Machine-learning estimates, not calculations

baddeleyite (zirconium(IV) oxide), tungsten substituting for zirconium paired with scandium substituting for zirconium
functional: estimated HSE06
binding energy of the complex (energy released on pairing) for Sc_Zr× + W_Zr•• -> (Sc_Zr–W_Zr)••: 0.21 eV

monoclinic gallium sesquioxide, carbon substituting for gallium paired with barium substituting for gallium
functional: ML-predicted HSE06
binding energy of the complex (energy released on pairing) for Fermi level in the middle of the gap: 1.37 eV

h-boron nitride (P6₃/mmc), magnesium substituting for boron paired with carbon substituting for nitrogen
functional: ML-HSE06
binding energy of the complex (energy released on pairing) for Fermi level at the conduction band minimum: -1.58 eV

Ge (germanium), titanium-vacancy complex
functional: surrogate HSE06
binding energy of the complex (energy released on pairing) for Fermi level in the middle of the gap: 0.95 eV

wurtzite ZnO (P63mc), B on Zn's site next to a vacancy of O
functional: surrogate HSE06
binding energy of the complex (energy released on pairing) for B_Zn• + V_O× -> (B_Zn–V_O)•: -0.21 eV

cubic Cu₂O (red copper oxide) (Pn-3m), interstitial lithium paired with interstitial chlorine
functional: ML-predicted HSE06
binding energy of the complex (energy released on pairing) for Clᵢ′ + Liᵢ• -> (Clᵢ–Liᵢ)×: 0.92 eV

monoclinic HfO2 (P21/c), N on O's site next to Sc on Hf's site
functional: ML-HSE06
binding energy of the complex (energy released on pairing) for N_O•••• + Sc_Hf′ -> (N_O–Sc_Hf)•••: 1.47 eV

hexagonal lanthanum sesquioxide (P-3m1), carbon substituting for oxygen paired with carbon substituting for oxygen
functional: ML-predicted HSE06
binding energy of the complex (energy released on pairing) for neutral defects: 3.75 eV

α-beryllium monoxide, interstitial potassium paired with tungsten substituting for beryllium
functional: surrogate HSE06
binding energy of the complex (energy released on pairing) for W_Be′′ + Kᵢ× -> (W_Be–Kᵢ)′′: 3.27 eV

sapphire (aluminum(III) oxide), aluminum interstitial paired with germanium substituting for aluminum
functional: ML-HSE06
binding energy of the complex (energy released on pairing) for Ge_Al′′ + Alᵢ• -> (Ge_Al–Alᵢ)′: 3.57 eV

α-SnO (P4/nmm), Mg on Sn's site next to N on O's site
functional: surrogate HSE06
binding energy of the complex (energy released on pairing) for Fermi level at the valence band maximum: 0.11 eV

AlN (aluminium nitride), manganese substituting for aluminum paired with magnesium substituting for aluminum
functional: ML-HSE06
binding energy of the complex (energy released on pairing) for Mg_Al′ + Mn_Al• -> (Mg_Al–Mn_Al)×: 0.68 eV

CuAu-I ordered InGaAs2 (P-4m2), Ca on In's site next to Y on In's site, an ordered alloy
functional: ML-estimated HSE06
binding energy of the complex (energy released on pairing) for Ca_In′ + Y_In× -> (Ca_In–Y_In)′: -0.05 eV

InP (indium monophosphide), interstitial potassium paired with the phosphorus vacancy
functional: surrogate HSE06
binding energy of the complex (energy released on pairing) for Fermi level at the conduction band minimum: 0.74 eV

monoclinic ordered Hf₀.₅Zr₀.₅O₂ (Pc), nitrogen substituting for oxygen paired with lithium substituting for hafnium, alloy with ordered site occupancy
functional: estimated HSE06
binding energy of the complex (energy released on pairing) for Li_Hf′′′ + N_O•• -> (Li_Hf–N_O)′: 2.08 eV

ceria (CeO2) (Fm-3m), Hf on Ce's site next to Mg on Ce's site
functional: ML-estimated HSE06
binding energy of the complex (energy released on pairing) for neutral defects: 0.51 eV

Si (elemental silicon), silicon interstitial paired with substitutional sodium
functional: ML-estimated HSE06
binding energy of the complex (energy released on pairing) for Na_Si′ + Siᵢ• -> (Na_Si–Siᵢ)×: 3.03 eV

2H-MoS2 (P63/mmc), P on Mo's site next to interstitial Cl
functional: estimated HSE06
binding energy of the complex (energy released on pairing) for P_Mo′ + Clᵢ• -> (P_Mo–Clᵢ)×: 1.29 eV

beta-trisilicon tetranitride (P6₃/m), sodium substituting for silicon paired with manganese substituting for silicon
functional: ML-estimated HSE06
binding energy of the complex (energy released on pairing) for Mn_Si× + Na_Si′ -> (Mn_Si–Na_Si)′: 1.25 eV

cubic yttrium sesquioxide, tin substituting for yttrium paired with gallium substituting for yttrium
functional: estimated HSE06
binding energy of the complex (energy released on pairing) for Ga_Y× + Sn_Y• -> (Ga_Y–Sn_Y)•: 0.35 eV

4H-SiC (P63mc), P on Si's site next to a vacancy of Si
functional: surrogate HSE06
binding energy of the complex (energy released on pairing) for P_Si• + V_Si′′ -> (P_Si–V_Si)′: 1.23 eV

α-quartz silicon(IV) oxide (P3₂21), nitrogen substituting for oxygen paired with beryllium substituting for silicon
functional: surrogate HSE06
binding energy of the complex (energy released on pairing) for Be_Si′′ + N_O× -> (Be_Si–N_O)′′: -0.03 eV

anatase titanium(IV) oxide (I4₁/amd), interstitial chromium paired with magnesium substituting for titanium
functional: ML-estimated HSE06
binding energy of the complex (energy released on pairing) for Fermi level in the middle of the gap: 1.1 eV

α-quartz GeO2 (P3121), In on Ge's site next to a vacancy of O
functional: estimated HSE06
binding energy of the complex (energy released on pairing) for neutral defects: 2.5 eV

InGaZnO4 (P2/m), Ca on In's site next to Si on In's site, an ordered alloy
functional: ML-predicted HSE06
binding energy of the complex (energy released on pairing) for Ca_In× + Si_In• -> (Ca_In–Si_In)•: 0.5 eV

zinc-blende Si₀.₅Ge₀.₅, antimony substituting for silicon paired with aluminum substituting for silicon, alloy with ordered site occupancy
functional: ML-predicted HSE06
binding energy of the complex (energy released on pairing) for Fermi level at the conduction band minimum: 0.27 eV

zircon (ZrSiO₄), lanthanum substituting for silicon paired with carbon substituting for oxygen
functional: ML-predicted HSE06
binding energy of the complex (energy released on pairing) for neutral defects: 3.37 eV

bixbyite diindium trioxide (Ia-3), scandium substituting for indium paired with molybdenum substituting for indium
functional: ML-estimated HSE06
binding energy of the complex (energy released on pairing) for Fermi level at the conduction band minimum: 0.05 eV

zinc-blende GaSb (F-43m), Mg on Ga's site next to Si on Sb's site
functional: ML-HSE06
binding energy of the complex (energy released on pairing) for Mg_Ga′ + Si_Sb′ + h⁺ -> (Mg_Ga–Si_Sb)′: -0.04 eV

ZnTe (F-43m), F on Te's site next to Y on Zn's site
functional: surrogate HSE06
binding energy of the complex (energy released on pairing) for F_Te′ + Y_Zn′ -> (F_Te–Y_Zn)′′: 1.11 eV

2H-WSe2 (P63/mmc), Li on W's site next to O on Se's site
functional: ML-estimated HSE06
binding energy of the complex (energy released on pairing) for Li_W′′ + O_Se× -> (Li_W–O_Se)′′: 0.77 eV

tetragonal strontium titanium trioxide (I4/mcm), interstitial manganese paired with silver substituting for strontium
functional: surrogate HSE06
binding energy of the complex (energy released on pairing) for Ag_Sr× + Mnᵢ•••• -> (Ag_Sr–Mnᵢ)••••: 0.85 eV